Estimates for ideal, clean interfaces

Ti2GaC (0001) [P63/mmc]/ScSi (001) [Cmcm] junction / surrogate r²SCAN+rVV10 / separation work 3.24 J/m²
Im-3m Ta(110) on Fd-3m ZnCr2O4(110) / surrogate r²SCAN+rVV10 (remark: this method failed a lab check: work of separation) / separation work 3.2 J/m²